# ML estimates for known or invented materials

When Hf0.65Zn0.35O1.65 glass is calculated with ML-DFT (r2SCAN) (remark: a learned potential made the glass), the zero-frequency dielectric constant is 18.0.
We ran ML-DFT (r2SCAN) on Al0.4Nb0.25Hf0.18Mg0.17O1.76 glass (remark: a learned potential made the glass) and found that its zero-frequency dielectric constant is 14.5.
We ran ML-DFT (r2SCAN) on silicon boron oxynitride glass (Si0.58B0.42O0.615N0.783) (remark: a learned potential made the glass) and found that its zero-frequency dielectric constant is 5.50.
When amorphous zirconium lanthanum scandium oxide (Zr0.75La0.19Sc0.06O1.875) is calculated with ML-DFT (r2SCAN) (remark: a learned potential made the glass), the zero-frequency dielectric constant is 24.1.
When Ta0.68Pb0.18La0.07Ti0.07O2.12 glass is calculated with ML-DFT (r2SCAN) (remark: a learned potential made the glass), the zero-frequency dielectric constant is 20.7.
When amorphous W64Si22Y14 oxynitride with 46% N is calculated with ML-DFT (r2SCAN) (remark: a learned potential made the glass), the zero-frequency dielectric constant is 15.5.
When Se0.99Sb0.01 glass is calculated with ML-DFT (r2SCAN) (remark: a learned potential made the glass), the zero-frequency dielectric constant is 8.3.
We ran ML-DFT (r2SCAN) on Hf0.61H0.3C0.09 glass (density 1.937 g/cm³) (remark: a learned potential made the glass) and found that its zero-frequency dielectric constant is 15.8.
We ran ML-DFT (r2SCAN) on silicon aluminum zinc oxynitride glass (Si0.48Al0.33Zn0.19O0.946N0.466) (remark: a learned potential made the glass) and found that its zero-frequency dielectric constant is 8.2.
When amorphous Ta58Ni42 oxide is calculated with ML-DFT (r2SCAN) (remark: a learned potential made the glass), the zero-frequency dielectric constant is 16.9.
When amorphous In45Ga31Zn24 oxide is calculated with ML-DFT (r2SCAN) (remark: a learned potential made the glass), the zero-frequency dielectric constant is 14.2.
When silicon aluminum oxynitride glass (Si0.94Al0.06O0.281N1.126) is calculated with ML-DFT (r2SCAN) (remark: a learned potential made the glass), the zero-frequency dielectric constant is 7.9.
When Si0.69Al0.15Ba0.09Zr0.07O1.84 glass is calculated with ML-DFT (r2SCAN) (remark: a learned potential made the glass), the zero-frequency dielectric constant is 5.97.
When amorphous Nb52Hf42Mg6 oxide is calculated with ML-DFT (r2SCAN) (remark: a learned potential made the glass), the zero-frequency dielectric constant is 20.0.
We ran ML-DFT (r2SCAN) on amorphous W73N16La11 oxide (remark: a learned potential made the glass) and found that its zero-frequency dielectric constant is 11.3.
We ran ML-DFT (r2SCAN) on Se0.36Te0.33Sb0.26Ge0.05 glass (remark: a learned potential made the glass) and found that its zero-frequency dielectric constant is 30.2.
When bismuth tantalum oxynitride glass (Bi0.64Ta0.36O1.399N0.307) is calculated with ML-DFT (r2SCAN) (remark: a learned potential made the glass), the zero-frequency dielectric constant is 27.7.
We ran ML-DFT (r2SCAN) on Sn0.63Ge0.19Zn0.18O1.82 glass (remark: a learned potential made the glass) and found that its zero-frequency dielectric constant is 13.6.
When silicon aluminum lanthanum oxynitride glass (Si0.54Al0.26La0.2O0.708N0.708) is calculated with ML-DFT (r2SCAN) (remark: a learned potential made the glass), the zero-frequency dielectric constant is 12.1.
We ran ML-DFT (r2SCAN) on Se0.71Hf0.25Mg0.04 glass (remark: a learned potential made the glass) and found that its zero-frequency dielectric constant is 15.9.
When amorphous Si36Al33Sr31 oxynitride with 50% N is calculated with ML-DFT (r2SCAN) (remark: a learned potential made the glass), the zero-frequency dielectric constant is 10.5.
We ran ML-DFT (r2SCAN) on Se0.67Ge0.28Sn0.05 glass (remark: a learned potential made the glass) and found that its zero-frequency dielectric constant is 9.2.
We ran ML-DFT (r2SCAN) on silicon zirconium oxynitride glass (Si0.87Zr0.13O0.959N0.694) (remark: a learned potential made the glass) and found that its zero-frequency dielectric constant is 7.45.
We ran ML-DFT (r2SCAN) on Si0.59La0.37Zn0.04O1.78 glass (remark: a learned potential made the glass) and found that its zero-frequency dielectric constant is 11.4.
When amorphous Si76Zr16Mg8 oxynitride with 35% N is calculated with ML-DFT (r2SCAN) (remark: a learned potential made the glass), the zero-frequency dielectric constant is 8.2.
When amorphous Si64Ba36 oxynitride with 58% N is calculated with ML-DFT (r2SCAN) (remark: a learned potential made the glass), the zero-frequency dielectric constant is 11.6.
When amorphous Al45Ta21Sc20Ba14 oxide is calculated with ML-DFT (r2SCAN) (remark: a learned potential made the glass), the zero-frequency dielectric constant is 13.2.
When silicon bismuth oxynitride glass (Si0.76Bi0.24O1.586N0.196) is calculated with ML-DFT (r2SCAN) (remark: a learned potential made the glass), the zero-frequency dielectric constant is 7.44.
When amorphous Hf65Zr23Y6Ti6 oxide is calculated with ML-DFT (r2SCAN) (remark: a learned potential made the glass), the zero-frequency dielectric constant is 20.7.
We ran ML-DFT (r2SCAN) on amorphous Se80Zn20 oxide (remark: a learned potential made the glass) and found that its zero-frequency dielectric constant is 9.4.
When Y0.7La0.3Ox glass is calculated with ML-DFT (r2SCAN) (remark: a learned potential made the glass), the zero-frequency dielectric constant is 20.5.
We ran ML-DFT (r2SCAN) on amorphous Si65W15Ga12Al8 oxide (remark: a learned potential made the glass) and found that its zero-frequency dielectric constant is 5.01.